Formula; Symmetry; System; Functional; Remark; Result
trigonal Lu-Mg-In-Au compound Lu4Mg5In7Au3; P3m1; -; ML-r²SCAN; -; universal elastic anisotropy index 0.230
tetragonal LiCuO (lithium copper oxide); I4/mmm; cobalt substituting for lithium; ML-r2SCAN with HSE06 band edges; further charges may be stable; (0/+) donor level below the conduction band 1.10 eV
Fm-3m Co(111) on Pm-3m ScAl3(100); -; -; ML-r2SCAN+rVV10; -; contact potential difference Φ(film) − Φ(substrate) 0.80 eV
rhombohedral Ba2Pd6AsP; R-3m; -; ML-r²SCAN; -; reflectivity (633 nm) 43.9 %
tetragonal Ru-Co compound Ru4Co; I4/m; -; ML-r²SCAN; -; free-carrier plasma energy without interband screening 5.04 eV
Zn3InCu2AgS6; Pnma; S vacancy, in the growth that favours it most; ML-r2SCAN with HSE06 band edges; further charges may be stable; formation energy (charge +2, Fermi level at VBM) 0.97 eV
Lu8Sc8As3Se4N8; P4/mmm; -; ML-r²SCAN; -; imaginary part of the interband dielectric function at 0.75 eV 12.8
tetragonal Sc-Ni-Bi compound Sc5Ni2Bi; I4/mcm; -; ML-r²SCAN; -; saturation magnetization 0.061 T
ZrIr2/6H-SiC(000-1); -; -; ML-r2SCAN with HSE06 band edges; this method failed a lab check; p-type barrier height 1.99 eV
monoclinic AgZnSe2 (silver zinc selenide); Cm; -; ML-r2SCAN+rVV10; -; N(E_F) 0.483 per eV per atom
triclinic C18H10N4O4Ga; P-1; -; ML-r2SCAN+rVV10; -; longitudinal wave velocity 3.88 km s⁻¹
CaCo2Ti4O12; C2; -; ML-HSE; -; predicted lowest direct bandgap 3.50 eV
triclinic Mn3VGaSn4Pd19; P-1; -; ML-r²SCAN; -; reflectance dip wavelength 533 nm
cubic CuVF6 (copper vanadium fluoride); Fm-3m; -; ML-HSE; -; predicted lowest direct bandgap 2.24 eV
HfNiPdSb2; P4/nmm; -; ML-r²SCAN; -; Pugh's ratio B/G 4.47
orthorhombic CaTi2O5 (calcium titanium oxide); Pbam; -; ML-r²SCAN; -; net magnetic moment μ 0.000 μB/atom